About these data: all values are estimated by a machine-learned model of the named method and are neither calculated nor measured. Some random noise has been added.

Our ML-estimated r2SCAN+rVV10 estimate of the interfacial work of separation for Pt(001) in contact with Pd<sub>2</sub>Si(11-21) (Fe2P structure) across an interface containing 7.5 atoms/nm² of chromium (remark: this method has passed no lab check, and failed one on pairs that react) is 3.6 J/m2.
As for the C_{i}–O_{Si} center in zinc-blende Si0.5Ge0.5 (an ordered alloy), the binding energy (positive if they attract) (between neutral defects) with ML-estimated HSE06 comes out at about 2.60 eV.
The predicted E_b for neutral pair from neutral constituents (> 0 is attractive) for the Liᵢ-As_Ca associate in cubic calcium fluoride, using ML-estimated HSE06, is 1.5 eV.
In the case of the N(O)-N(O) associate in alpha-Al2O3, the binding energy Eb (neutral defects, positive means attraction) from ML-estimated HSE06 is -0.49 eV.
Entry for manganese at an interstitial site at the interface that Si(001) forms with MoN (remark: an idealized interface): ML-estimated r²SCAN interface segregation energy (referenced to the dopant inside the semiconductor, negative if the best interface site attracts it) = -0.9 eV.
Entry for a substitutional nitrogen atom at the interface of Si(001) with an overlayer of Hf<sub>4</sub>CuSi<sub>4</sub> (relaxed from COD 7213544) (remark: an idealized interface): ML-estimated r²SCAN segregation energy (best interface site versus semiconductor bulk, negative values favour pile-up) = -2.6 eV.
Result for an interstitial cobalt atom neighboring an interstitial gold atom in hexagonal lanthanum(III) oxide, ML-estimated HSE06 level, binding energy (positive if they attract) (between neutral defects): 3.8 eV.
ML-estimated HSE06 binding energy (positive if they attract) (between neutral defects) for the Ti_{Si}–Ru_{i} complex in silicon: about 1.12 eV.
Note that the ML-estimated r2SCAN+rVV10 relaxed adhesion energy (work per area to split the interface, minimized over which surface keeps the impurity) for Cu(111) bonded to TiO<sub>2</sub>(110) (rutile structure) with 3.9 atoms of titanium per square nanometre in between (remark: this method failed a lab check: a work of adhesion's change between two substrates) is 1.41 J/m2.
Using ML-estimated r2SCAN+rVV10, we find that the relaxed separation work for the Cr(110)/TaN-terminated TaN(11-21) (ε-TaN structure) stack with boron at a coverage of 1/4 ML between the layers (remark: this method has passed no lab check, and failed one on pairs that react) is about 3.5 J/m2.
Our ML-estimated r²SCAN estimate of the interfacial work of separation (both surfaces relaxed, impurity retained by the one that binds it more strongly) for Si<sub>2</sub>N<sub>2</sub>O(110) (sinoite structure) coated with TiN(001), with 2.4 oxygen atoms per square nanometre at the boundary (remark: not checked against measurements) is about 0.9 J/m2.
At the ML-estimated HSE06 level, the pairing energy for neutral pair from neutral constituents (> 0 is attractive) for the Pt-Si pair (Pt$_{Ga}$–Si$_{Ga}$) in alpha-gallium(III) nitride is 1.3 eV.
Note on a complex of a chromium atom occupying a zinc lattice site and a nickel atom occupying a zinc lattice site (CrZn–NiZn) in ZnTe: association energy (neutral defects, > 0 is attractive) with ML-estimated HSE06 is 0.9 eV.
According to ML-estimated HSE06, the incremental interstitial binding energy for interstitial aluminum attached to a cluster of two C substituted next to a vacancy in Ge (germanium) (remark: all defects neutral) equals 5.87 eV.
